# Output of a DFT surrogate (not first-principles results)

With ML-PBEsol+SOC, we obtain for Ga5Pb (P-6m2) a bulk resistivity at room temperature of 17 μΩ-cm.

Calculations on Ni$_3$Ge$_{16}$Ir$_3$Pt$_9$Au (Cmmm) with ML-r2SCAN yield a bulk resistivity at room temperature of 29 μΩ-cm.

Calculations on U$_3$SeS (P-1) with ML-r2SCAN yield a bulk resistivity at room temperature of 112 μΩ-cm.

With ML-PBEsol, we obtain for Sc$_3$Sb (Pm-3m) a bulk resistivity at room temperature of 45 μΩ-cm.

Calculations on Sc$_5$Ge$_2$Se$_4$ (C2/m) with ML-r2SCAN yield a bulk resistivity at room temperature of 37 μΩ-cm.

Calculations on ScPt$_3$ (Pm-3m) with ML-PBEsol+SOC yield a bulk resistivity at room temperature of 16 μΩ-cm.

Calculations on Cu$_5$Ni (P-62m) with ML-PBEsol yield a bulk resistivity at room temperature of 2.7 μΩ-cm.

Calculations on SmNiGa$_2$Ru$_4$ (P4/mmm) with ML-PBEsol yield a bulk resistivity at room temperature of 45 μΩ-cm.